Estimates for ideal, clean interfaces

Sn (100)/rutile-type IrO₂ (110) stack; estimated r²SCAN+rVV10 (remark: this method has passed no lab check, and failed one on pairs that react); separation work 2.16 J/m^2
AgYTe₂ (001) on ScNbO₄ (010); estimated r²SCAN+rVV10; ideal work of separation (W_sep) 0.61 J/m^2
Ti (0001) on AlGaN₂ (010) [wurtzite (10-10)]; estimated r²SCAN+rVV10 (remark: this method failed a lab check: work of separation); ideal work of separation (W_sep) 3.39 J/m^2
Ti (0001) on Nb₃Te₄ (101̄0); estimated r²SCAN+rVV10; ideal work of separation (W_sep) 2.5 J/m^2
hexagonal Co (101̄0) on SnO₂ (110); estimated r²SCAN+rVV10 (remark: this method failed a lab check: work of separation); ideal work of separation (W_sep) 1.59 J/m^2
tetragonal GeO₂ (110) on Ba₂In₂O₅ (100); estimated r²SCAN+rVV10; ideal work of separation (W_sep) 2.19 J/m^2
Pt3Sn(111) on Nb-ended NbB2(0001) (aluminium diboride structure); estimated r²SCAN+rVV10 (remark: this method has passed no lab check, and failed one on pairs that react); separation work 4.93 J/m^2
Pmn21 WTe2(001) on Pnma PtSi(100); estimated r²SCAN+rVV10; ideal work of separation (W_sep) 0.72 J/m^2
NbSe₃ (001) on Ta₂Se₃ (101̄); estimated r²SCAN+rVV10; ideal work of separation (W_sep) 0.75 J/m^2
MnPt (101) on Ba₃P₂O₈ (0001); estimated r²SCAN+rVV10 (remark: this method failed a lab check: work of separation); ideal work of separation (W_sep) 0.49 J/m^2
MgAl₂O₄ (110) on ilmenite-type CaSnO₃ (101̄4); estimated r²SCAN+rVV10; ideal work of separation (W_sep) 1.85 J/m^2
Ti₂AlN (0001) on BaTe (100); estimated r²SCAN+rVV10 (remark: this method failed a lab check: work of separation); ideal work of separation (W_sep) 1.39 J/m^2
Zr₅Si₃ (101̄1) on ScAl₃ (110); estimated r²SCAN+rVV10; ideal work of separation (W_sep) 2.93 J/m^2
cubic NbN (100) on Hf (0001); estimated r²SCAN+rVV10; ideal work of separation (W_sep) 3.8 J/m^2
TbMg (110) on SrMg₂N₂ (0001); estimated r²SCAN+rVV10 (remark: this method failed a lab check: work of separation); ideal work of separation (W_sep) 1.23 J/m^2
LiPd (101̄0) on YZn (100); estimated r²SCAN+rVV10; ideal work of separation (W_sep) 3.57 J/m^2